Machine-learning estimates, not calculations

| Formula | Theory | Remark | Interfacial work of separation [J m⁻²] |
|---|---|---|---|
| face-centered cubic Ag (111) on tetragonal TeO2 (100) | surrogate r²SCAN+rVV10 | this method failed a lab check: work of separation | 0.5 |
| hexagonal Be (0001) on cubic LaSb (100) | surrogate r²SCAN+rVV10 | - | 1.39 |
| CsCl-type SmRh (100) on rhombohedral Pt3Te4 (0001) | surrogate r²SCAN+rVV10 | - | 2.13 |
| tetragonal Hf2Si (101) on cubic GeTe (100) | surrogate r²SCAN+rVV10 | this method failed a lab check: work of separation | 2.59 |